# Machine-learning estimates for real and hypothetical materials (not simulated directly)

| Formula | Symmetry | Theory | Remark | Result |
|---|---|---|---|---|
| Al(111) on top of Zr3Te(100) | - | ML-r2SCAN+rVV10 | this method failed a lab check | work of separation 2.63 J m⁻² |
| Mg1 Sc2 Zr2 | P-3m1 | ML-r2SCAN | - | G-modulus 32.7 GPa |